# Values estimated by a neural network for possibly hypothetical materials (not first-principles results)

monoclinic InBaLiO3 (space group P2_1/m) by ML-r2SCAN => static εr 15.6